Output of a DFT surrogate for known or invented materials:

Compound	Symmetry	Theory	Remark	Result
ScZnSr2Fe2Hf2	Cmce	ML-r2SCAN	-	plasma energy 2.32 eV
a-Ge0.44Sb0.16Te0.24Se0.16	-	ML-r²SCAN+rVV10	a learned potential made the glass	ΔE_f 0.03 eV per atom
NiHf2S4	Cm	ML-r2SCAN	-	predicted energy band gap 0.31 eV
Cu (111) bonded to CaO (001)	-	ML-r²SCAN+rVV10 with HSE06 band edges	-	Φ_Bn 2.85 eV